Machine-learning estimates, not calculations

zinc-blende ZnTe, Li_i interstitial beside a Be_i interstitial
functional: surrogate HSE06
neutral binding energy: 0.28 eV

monoclinic ZrO2, substitutional germanium on the zirconium sublattice paired with a Li_Zr substitution
functional: ML-estimated HSE06
remark: shallow levels aren't counted
distance of the -1/-3 level below the conduction band: 3.34 eV